# Properties predicted by machine learning for known or invented materials

When Re3Ta5 (Cmmm, orthorhombic) is calculated with ML-r2SCAN meta-GGA, the shear modulus is 133 GPa.

We ran ML-GGA-PBEsol on Ac4Ge3 (I-43d) and found that its phonon-limited resistivity at 300 K is 149 μΩ cm.